Surrogate-model predictions (not calculations).

Task: estimate the ML-r2SCAN result for amorphous SiO2/HfO2 with an oxide layer of 50% Sr and 50% Tm (remark: a learned potential made the glass; this method failed a lab check; the HfO2 is largely crystalline).
Answer: ΔVt -0.756 V

Task: estimate the ML-r2SCAN result for amorphous SiO2/HfO2 with an oxide layer of 50% Li and 50% Ti (remark: a learned potential made the glass; this method failed a lab check; the HfO2 is largely crystalline).
Answer: ΔVt -0.628 V

Task: estimate the ML-r2SCAN result for amorphous SiO2/HfO2 with an oxide layer of 75% W and 25% Zr (remark: a learned potential made the glass; this method failed a lab check; the HfO2 is largely crystalline).
Answer: ΔVt -0.177 V

Task: estimate the ML-r2SCAN result for an amorphous SiO2–HfO2 dielectric stack incorporating a layer of Gd–V–O with cation fractions of 75% Gd and 25% V (remark: a learned potential made the glass; this method failed a lab check; the HfO2 is largely crystalline).
Answer: ΔVt -0.342 V

Task: estimate the ML-r2SCAN result for an amorphous SiO2/HfO2 gate stack with InO_x dipole layer (remark: a learned potential made the glass; this method failed a lab check; the HfO2 is largely crystalline).
Answer: ΔVt -0.168 V

Q: What does ML-r2SCAN give for an amorphous SiO2–HfO2 dielectric stack incorporating a layer of Be–P–O with cation fractions of 75% Be and 25% P (remark: a learned potential made the glass; this method failed a lab check; the HfO2 is largely crystalline)?
A: The ΔVt is 0.016 V.

Q: What does ML-r2SCAN give for an amorphous SiO2–HfO2 dielectric stack incorporating a layer of La–Ra–O with cation fractions of 50% La and 50% Ra (remark: a learned potential made the glass; this method failed a lab check; the HfO2 is largely crystalline)?
A: The ΔVt is -0.917 V.

Q: What does ML-r2SCAN give for SiO2/HfO2 (amorphous, dipole layer: Th oxide, cation dose: 10.9×10¹⁴/cm²) (remark: a learned potential made the glass; this method failed a lab check; the HfO2 is largely crystalline)?
A: The ΔVt is -0.413 V.

Task: estimate the ML-r2SCAN result for an amorphous SiO2–HfO2 dielectric stack incorporating a layer of Mo–Sc–O with cation fractions of 50% Mo and 50% Sc (remark: a learned potential made the glass; this method failed a lab check; the HfO2 is largely crystalline).
Answer: ΔVt -0.162 V

Task: estimate the ML-r2SCAN result for an amorphous SiO2–HfO2 dielectric stack incorporating a layer of Ac–Ge–O with cation fractions of 75% Ac and 25% Ge (remark: a learned potential made the glass; this method failed a lab check; the HfO2 is largely crystalline).
Answer: ΔVt -0.531 V

Task: estimate the ML-r2SCAN result for SiO2/HfO2 (amorphous, dipole layer: Ce oxide, cation dose: 10.9×10¹⁴/cm²) (remark: a learned potential made the glass; this method failed a lab check; the HfO2 is largely crystalline).
Answer: ΔVt -0.486 V

Q: What does ML-r2SCAN give for an amorphous SiO2–HfO2 dielectric stack incorporating a layer of Ac–Ga–O with cation fractions of 50% Ac and 50% Ga (remark: a learned potential made the glass; this method failed a lab check; the HfO2 is largely crystalline)?
A: The ΔVt is -0.366 V.